Rough figures, taken from calculations and perturbed at random.

We consider the Hf–S complex (Hf_Al–S_N) in AlN, for which the approximate HSE (+/0) charge transition level below the CBM is about 1.09 eV.
The approximate r²SCAN+rVV10 with HSE06 band edges data give the Ev(CsS) - Ev(CaSc2O4) for Immm CsS(011) on Pnma CaSc2O4(001) as about 1.8 eV.
In approximate HSE, the 3D migration barrier associated with Ti_i migration in zinc-blende BAs (F-43m, charge state 0, unpaired electrons: 2) is about 2.87 eV.
[approximate r²SCAN] The ΔE relative to the closest pair (lowest found, q = +2, d = 4.57 Å) for the Al–F complex (Al_Zn–F_O) in ZnO is -0.38 eV.
If you need the energy at the Ge site in bulk Si0.75Ge0.25 relative to the main interface site for Bi in place of Ge or Si at the interface of Si0.75Ge0.25 on Si(110) (1.19×10¹⁴ per cm²) (remark: the alloy is an ordered stand-in), approximate r²SCAN gives 0.0 eV.
